Estimated by a model fitted to DFT

With ML-predicted HSE06 hybrid DFT, we obtain for a complex of indium-site aluminum and a zinc antisite on the indium site (Al_In–Zn_In) in InGaZnO4 (P2/m) (an ordered alloy) a binding energy of the complex (positive = bound) for Al_In (q = 0) + Zn_In (q = +1) → (Al_In–Zn_In) (q = +1) of 0.25 eV.

Calculations on a complex of a copper interstitial and a hydrogen interstitial (Cu_i–H_i) in 4H-SiC with estimated HSE06 hybrid DFT yield a binding energy of the complex (positive = bound) for neutral pair from neutral constituents of 2.71 eV.

Calculations on a complex of zirconium-site lithium and zirconium-site zinc (Li_Zr–Zn_Zr) in monoclinic ZrO2 (P21/c) with surrogate HSE06 hybrid DFT yield a binding energy of the complex (positive = bound) for Li_Zr (q = -1) + Zn_Zr (q = -2) → (Li_Zr–Zn_Zr) (q = -3) of 0.51 eV.

Calculations on a complex of zinc-site aluminum and zinc-site tantalum (Al_Zn–Ta_Zn) in wurtzite ZnO with ML-HSE06 hybrid DFT yield a binding energy of the complex (positive = bound) for Al_Zn (q = +1) + Ta_Zn (q = +2) → (Al_Zn–Ta_Zn) (q = +3) of -0.91 eV.

Calculations on a complex of zirconium-site potassium and hafnium-site tungsten (K_Zr–W_Hf) in ordered Hf0.5Zr0.5O2 (Pc) (an ordered alloy) with surrogate HSE06 hybrid DFT yield a binding energy of the complex (positive = bound) for K_Zr (q = -3) + W_Hf (q = -4) → (K_Zr–W_Hf) (q = -7) of -1.05 eV.

Calculations on a complex of oxygen-site arsenic and yttrium-site tin (As_O–Sn_Y) in bixbyite Y2O3 with surrogate HSE06 hybrid DFT yield a binding energy of the complex (positive = bound) for n-type limit, E_F = E_c of 0.32 eV.

Calculations on interstitial Fe next to interstitial Si in diamond cubic Si (Fd-3m) with ML-estimated HSE06 hybrid DFT yield a binding energy of the complex (positive = bound) for Fe_i (q = 0) + Si_i (q = 0) → (Fe_i–Si_i) (q = 0) of 1.55 eV.

With ML-predicted HSE06 hybrid DFT, we obtain for a complex of boron-site germanium and boron-site indium (Ge_B–In_B) in hexagonal BN a binding energy of the complex (positive = bound) for neutral pair from neutral constituents of 0.2 eV.